formula & symmetry & case & method & IP [eV] \\
\hline
(101̄)-oriented monoclinic Bi1 Ge1 Na2 O10 Sb1 Si1 surface & C2/m & - & ML-r2SCAN meta-GGA & 6.24 \\
(001)-oriented tetragonal O3 Se1 Th2 surface & P4/nmm & - & ML-r2SCAN+rVV10 & 6.58 \\
(102)-oriented tetragonal F5 Ga1 Ni1 surface & I4̄2d & - & ML-r2SCAN+U & 8.67 \\
(100)-oriented tetragonal C4 Si3 Sn1 surface & I4̄2m & - & ML-r2SCAN meta-GGA & 5.34 \\
(100)-oriented tetragonal Hf1 Mn2 O8 Zr1 surface & I4₁md & - & ML-r2SCAN+U & 7.14 \\
(0001)-oriented rhombohedral Ba1 La2 O4 surface & R3̄m & - & ML-r2SCAN meta-GGA & 4.23 \\
(011)-oriented orthorhombic Al3 Cu1 N5 S1 surface & C222₁ & - & ML-r2SCAN meta-GGA & 5.34 \\
(100)-oriented tetragonal O6 V2 Zn1 surface & P4₃2₁2 & - & ML-r2SCAN meta-GGA & 8.19 \\
SrHg2NiSe4 & P2/c & (110) surface & ML-r2SCAN meta-GGA & 5.29 \\
(101̄)-oriented monoclinic O4 Pt1 Sn1 surface & P2₁ & - & ML-r2SCAN meta-GGA & 6.86 \\
Y4P2O5 & Pnna & (101) surface & ML-r2SCAN meta-GGA & 3.35 \\
(010)-oriented monoclinic Ag2 Be1 Se4 Si1 surface & Pc & - & ML-r2SCAN meta-GGA & 5.93 \\
HfH2Te & R3m & (11-20) surface & ML-r2SCAN meta-GGA & 4.83 \\
(010)-oriented monoclinic As2 O8 Zn3 surface & P2₁/c & - & ML-r2SCAN+rVV10 & 7.60 \\
ScYN2 & P-1 & (1-10) surface & ML-r2SCAN meta-GGA & 3.41 \\
(010)-oriented monoclinic Bi1 S6 Tl3 Y2 surface & C2/m & - & ML-r2SCAN meta-GGA & 4.92 \\
(113)-oriented triclinic As1 Ba2 Br9 Cu2 Li4 surface & P1̄ & - & ML-r2SCAN meta-GGA & 4.88 \\
(100)-oriented tetragonal Ga1 O4 Ta1 surface & I4₁md & - & ML-r2SCAN meta-GGA & 7.93 \\
GaSbAs & Pbca & (001) surface & ML-r2SCAN+rVV10 & 4.91 \\
(001)-oriented triclinic Cu1 Hf6 O13 surface & P1̄ & - & ML-r2SCAN meta-GGA & 6.69 \\
(100)-oriented tetragonal Al1 Ga1 Se4 Zn1 surface & I4̄ & - & ML-r2SCAN+rVV10 & 6.10 \\
(023)-oriented orthorhombic O5 Pb2 Zn1 surface & Cmcm & - & ML-GGA-PBEsol & 6.52 \\
(311)-oriented chkalovite Na₂BeSi₂O₆ surface & - & - & ML-r2SCAN meta-GGA & 5.75 \\
(010)-oriented orthorhombic Lu2 O7 S2 Si3 surface & Pbcm & - & ML-r2SCAN meta-GGA & 6.65 \\
(101̄)-oriented monoclinic C2 O4 Pb1 surface & P2/c & - & ML-r2SCAN meta-GGA & 6.38 \\
(001)-oriented monoclinic Br6 Na3 Y1 surface & P2₁/c & - & ML-r2SCAN+rVV10 & 7.06 \\
(100)-oriented orthorhombic Al1 As1 surface & Pbam & - & ML-r2SCAN+rVV10 & 5.70 \\
Na3Sb & Fm-3m & (331) surface & ML-r2SCAN+rVV10 & 2.92 \\
(010)-oriented orthorhombic K2 Se3 Sn2 surface & Pmmn & - & ML-r2SCAN+rVV10 & 4.17 \\
(111̄)-oriented monoclinic Cd3 Fe9 O16 surface & Pm & - & ML-r2SCAN meta-GGA & 4.81 \\
(201)-oriented monoclinic Cu2 O5 Pt1 Zr1 surface & C2 & - & ML-r2SCAN meta-GGA & 5.29 \\
Sb2PSe2 & P21/c & (010) surface & ML-r2SCAN+rVV10 & 5.05 \\